Estimates for ideal, clean interfaces

Pm-3m CoGa(110) on Pnma YScO3(001) / ML-predicted r2SCAN+rVV10 (remark: this method failed a lab check: work of separation) / interface separation energy 1.39 J/m2
orthorhombic lead bromide (001) with a hexagonal beryllium(0001) overlayer / ML-predicted r2SCAN+rVV10 (remark: this method failed a lab check: work of separation) / interface separation energy 0.33 J/m2
cubic cesium hexachlorostannate (111) with a hexagonal CaAgAs(0001) overlayer / ML-predicted r2SCAN+rVV10 / interface separation energy 0.82 J/m2
R3c Ag3AsSe3(11-20) on Ibam Ba2ZnBi2(011) / ML-predicted r2SCAN+rVV10 / interface separation energy 1.08 J/m2
hexagonal titanium aluminum carbide 312 (0001) with a hexagonal Y5Ge3(0001) overlayer / ML-predicted r2SCAN+rVV10 / interface separation energy 3.23 J/m2
cubic YbHg(110) with a cubic NdCd(110) overlayer / ML-predicted r2SCAN+rVV10 / interface separation energy 2.04 J/m2
Pnnm Zr2Se(010) on P63/mmc GaSe(0001) / ML-predicted r2SCAN+rVV10 (remark: this method failed a lab check: work of separation) / interface separation energy 1.25 J/m2
rhombohedral aluminum fluoride (10-14) with a cubic osmium monosilicide (110) overlayer / ML-predicted r2SCAN+rVV10 / interface separation energy 0.58 J/m2